Task: estimate the ML-r2SCAN meta-GGA result for SrZn2Au3 (P6/mmm).
Answer: transverse sound speed 1.6 km/s

Task: estimate the ML-r2SCAN meta-GGA result for YRh5Sn (P4/mmm).
Answer: transverse sound speed 2.5 km/s